# Predictions of a model fitted to DFT for possibly hypothetical materials (not calculations)

Ni3Ag2Sn2 in R-3m, no. 166 | ML-r²SCAN | intraband plasma frequency: 5.3 eV
β-Al0.75Ga1.25O3/β-AlGaO3 heterostructure, coherently strained to (001)-oriented β-Al0.5In0.5GaO3 | an ML model of a dielectric-dependent hybrid+SOC (remark: this method failed a lab check) | valence band step from β-AlGaO3 to β-Al0.75Ga1.25O3: 0.1 eV